Within ML-r2SCAN, Pd4Si3 (I4/mmm) is found to have a cohesive energy with spin-orbit coupling of 4.81 eV/atom. CeNdCd6CuAg6 (P4/mmm) was studied in ML-r2SCAN, where its cohesive energy with spin-orbit coupling equals 2.59 eV/atom. V3CrIr4 (Pbam) was studied in ML-r2SCAN, where its cohesive energy with spin-orbit coupling equals 5.90 eV/atom. Ag5In2 (C2/c) was studied in ML-r2SCAN, where its cohesive energy with spin-orbit coupling equals 2.74 eV/atom. Zr2Co3Sn2 (R3m) was studied in ML-r2SCAN, where its cohesive energy with spin-orbit coupling equals 4.81 eV/atom. Within ML-r2SCAN+rVV10, YGaAs2 (C2221) is found to have a cohesive energy with spin-orbit coupling of 4.34 eV/atom. Within ML-r2SCAN, La2Cu2Si (C2/m) is found to have a cohesive energy with spin-orbit coupling of 4.44 eV/atom. BaPtCu (P-6m2) was studied in ML-r2SCAN, where its cohesive energy with spin-orbit coupling equals 4.21 eV/atom.